amorphous silicon calcium boron oxynitride (Ca/(Si+Ca+B) = 0.18, B/(Si+Ca+B) = 0.04, N/(N+O) = 0.13)
functional: ML-r²SCAN
remark: a learned potential made the glass
static dielectric constant: 6.10

amorphous Ge₀.₄₆Te₀.₃₄S₀.₂
functional: ML-r²SCAN
remark: a learned potential made the glass
static dielectric constant: 24.8

amorphous gallium yttrium oxynitride (Y/(Ga+Y) = 0.19, N/(N+O) = 0.38)
functional: ML-r²SCAN
remark: a learned potential made the glass
static dielectric constant: 14.3

amorphous Hf72Al16Si12 oxynitride with 50% N
functional: ML-r²SCAN
remark: a learned potential made the glass
static dielectric constant: 20.1